# Machine-learning estimates for materials that may not exist (not simulated directly)

amorphous Si70Al20W10 oxide by ML-r2SCAN meta-GGA (remark: a learned potential made the glass) -> DC dielectric constant 4.64
amorphous Al0.48Ti0.27Hf0.25O1.76 by ML-r2SCAN meta-GGA (remark: a learned potential made the glass) -> DC dielectric constant 15.7
amorphous Sn0.76Al0.16Zn0.08O1.84 by ML-r2SCAN meta-GGA (remark: a learned potential made the glass) -> DC dielectric constant 13.9
amorphous Ti0.78Zn0.11Hf0.11O1.89 by ML-r2SCAN meta-GGA (remark: a learned potential made the glass) -> DC dielectric constant 28.5
amorphous Si0.36Te0.26Ge0.2In0.18 by ML-r2SCAN meta-GGA (remark: a learned potential made the glass) -> DC dielectric constant 23.8
amorphous aluminum strontium boron oxynitride (Al0.54Sr0.28B0.18O1.075N0.19) by ML-r2SCAN meta-GGA (remark: a learned potential made the glass) -> DC dielectric constant 9.3
amorphous Ge0.52Te0.3Se0.18 by ML-r2SCAN meta-GGA (remark: a learned potential made the glass) -> DC dielectric constant 27.9
amorphous As0.39Ge0.32Te0.29 by ML-r2SCAN meta-GGA (remark: a learned potential made the glass) -> DC dielectric constant 22.1
amorphous Hf0.46Ta0.38Nb0.16O2.27 by ML-r2SCAN meta-GGA (remark: a learned potential made the glass) -> DC dielectric constant 18.9
amorphous W0.75Nb0.25O2.88 by ML-r2SCAN meta-GGA (remark: a learned potential made the glass) -> DC dielectric constant 13.4
amorphous Ba0.54La0.46O1.23 by ML-r2SCAN meta-GGA (remark: a learned potential made the glass) -> DC dielectric constant 20.1
amorphous Si65Na29B6 oxide by ML-r2SCAN meta-GGA (remark: a learned potential made the glass) -> DC dielectric constant 5.13
amorphous Sn0.45W0.29Mg0.26O2.03 by ML-r2SCAN meta-GGA (remark: a learned potential made the glass) -> DC dielectric constant 12.9
amorphous P0.43S0.35Sb0.22 by ML-r2SCAN meta-GGA (remark: a learned potential made the glass) -> DC dielectric constant 17.3
amorphous Pt73Ta16Lu11 oxide by ML-r2SCAN meta-GGA (remark: a learned potential made the glass) -> DC dielectric constant 14.3
amorphous aluminum strontium oxynitride (Al0.59Sr0.41O0.774N0.348) by ML-r2SCAN meta-GGA (remark: a learned potential made the glass) -> DC dielectric constant 11.7